AlN (10-10) (P6_3mc) deposited on Pr2O3 (0001) (P-3m1)
functional: ML-r2SCAN+rVV10
remark: this method failed a lab check
work of separation per unit area: 2.26 J m-2

P-3m1 Sc2C(01-11) on Fm-3m TaN(100)
functional: ML-r2SCAN+rVV10
remark: this method failed a lab check
work of separation per unit area: 2.96 J m-2

TiGe2 (010) (Fddd) deposited on CuAu3 (111) (Pm-3m)
functional: ML-r2SCAN+rVV10
remark: this method failed a lab check
work of separation per unit area: 2.26 J m-2

LaZn (110) (Pm-3m) deposited on HfO2 (111) (Fm-3m)
functional: ML-r2SCAN+rVV10
remark: this method failed a lab check
work of separation per unit area: 1.31 J m-2

Cr2AlC (0001) (P6_3/mmc) deposited on Mg2Sn (111) (Fm-3m)
functional: ML-r2SCAN+rVV10
remark: this method failed a lab check
work of separation per unit area: 2.35 J m-2

Im-3m Li(111) on Pbam Bi2Al4O9(010)
functional: ML-r2SCAN+rVV10
remark: this method failed a lab check
work of separation per unit area: 2.86 J m-2

RuSi (100) (P2_13) deposited on AlSb (110) (F-43m)
functional: ML-r2SCAN+rVV10
remark: this method failed a lab check
work of separation per unit area: 1.98 J m-2

CaMg2As2 (0001) (P-3m1) deposited on AgAlS2 (101) (I-42d)
functional: ML-r2SCAN+rVV10
remark: this method failed a lab check
work of separation per unit area: 0.94 J m-2

Pt (111) (Fm-3m) deposited on ZrB12 (100) (Fm-3m)
functional: ML-r2SCAN+rVV10
remark: this method failed a lab check
work of separation per unit area: 4.32 J m-2

Pm-3m LuMg(110) on P63/mmc CuScO2(11-20), fit 3
functional: ML-r2SCAN+rVV10
remark: this method failed a lab check
work of separation per unit area: 2.22 J m-2

Ba2ZnSb2 (010) (Ibam) deposited on CoTe2 (111) (Fm-3m)
functional: ML-r2SCAN+rVV10
remark: this method failed a lab check
work of separation per unit area: 0.87 J m-2

SnWO4 (010) (Pnna) deposited on Sr3SiO5 (110) (P4/ncc)
functional: ML-r2SCAN+rVV10
remark: this method failed a lab check
work of separation per unit area: 1.14 J m-2